Machine-learning estimates, not calculations

compound & theory & separation work [J/m^2] \\
\hline
CsBr(110)/MgGeAs$_{2}$(001) interface & ML-estimated r2SCAN+rVV10 & 0.31 \\
Ir$_{2}$P(110)/Mo$_{3}$Si(110) interface & ML-estimated r2SCAN+rVV10 & 5.09 \\
Cu$_{3}$Al(021)/TaRu(110) interface & ML-estimated r2SCAN+rVV10 & 3.98 \\
Im-3m Cr(110) on I4/mmm In(101) & ML-estimated r2SCAN+rVV10 & 2.37 \\